# Approximate values from a learned model for possibly hypothetical materials

Crystal & Functional & Rigid work of separation [J m-2] \\
\hline
Ru (0001) contact to SnS2 monolayer & ML-r2SCAN+rVV10 & 6.29 \\
Pt3Sn (111) contact to ZrS3 monolayer & ML-r2SCAN+rVV10 & 0.86 \\
Rh (111) contact to Bi2Te3 monolayer & ML-r2SCAN+rVV10 & 1.89 \\
Sb (01-12) contact to SnO monolayer & ML-r2SCAN+rVV10 & 0.30 \\